orthorhombic BaCaMgO₃ in Cmcm; ML-DFT-r2SCAN; estimated logarithmic volume derivative of the minimum direct bandgap -1.02 eV
orthorhombic IrNiScZn in Pmmm; ML-DFT-r2SCAN; luminous transmittance of a 10 nm thick film 18.1 %